Formula	Symmetry	System	Method	Result
CoZn<sub>3</sub>	No. 223	one cobalt and one zinc atom with their lattice sites swapped, charge: 0	ML-DFT-r2SCAN	energy cost of swapping two nearby atoms 0.2 eV
Na8Y3UO9	R-3	-	ML-r2SCAN+rVV10, from the Fermi surface	⟨ω<sub>p</sub>⟩ 1.2 eV